Learned estimates of DFT results:

Calculations on Fm-3m Au(100) on R-3m B6P(01-12) with ML-r2SCAN+rVV10 with HSE06 band edges (remark: this method failed a lab check) yield an electron Schottky barrier of 1.58 eV.

Calculations on orthorhombic VPt5 in Cmmm with ML-r2SCAN yield a bulk resistivity at room temperature of 23.3 μΩ cm.

With ML-HSE06+SOC, we obtain for the SiSn (12.5% Sn)/Hg0.1875Zn0.8125S0.375Se0.625 heterojunction (substrate: GaAs(110)) (remark: this method failed a lab check) an Ev(first layer) - Ev(second layer) of 1.06 eV.

Calculations on the SiO2 (101) [P41212]/Ag (111) interface with ML-r2SCAN+rVV10 (remark: this method failed a lab check) yield a work of separation per unit area of 1.68 J m⁻².

With ML-r2SCAN, we obtain for triclinic KNa2Si6B3O18 in P-1 a G-modulus of 45.0 GPa.

With ML-r2SCAN, we obtain for Mo alloyed with Zn (T = 900 K) a free energy change per solute atom on segregation from the bulk to grain boundaries of -0.54 eV.

With ML-r2SCAN+rVV10, we obtain for melt-quenched amorphous Zr-Ti-Al-O (cation ratio Zr:Ti:Al = 41:41:18) (remark: a learned potential made the glass) a formation energy per atom of -3.44 eV/atom.

With ML-r2SCAN, we obtain for triclinic boron trisulfide (B2S3) in P-1 a bulk elastic modulus of 12.5 GPa.

With ML-r2SCAN, we obtain for MgZn2O3 in Imm2 (remark: without LO-TO splitting) a highest phonon wavenumber at q = 0 (without LO–TO splitting) of 546 cm⁻¹.

With ML-r2SCAN, we obtain for orthorhombic nitric anhydride (N2O5) in Pbam a static relative permittivity of 4.66.

With ML-r2SCAN, we obtain for the (021) orthorhombic Rh5Ru surface in Cmmm an E_vac − EF of 4.67 eV.

With ML-r2SCAN+rVV10, we obtain for melt-quenched amorphous Ti/Y/Zn-doped TeO2 (8 cation % Ti, 5 cation % Y and 4 cation % Zn) (remark: a learned potential made the glass) a formation energy per atom of -1.39 eV/atom.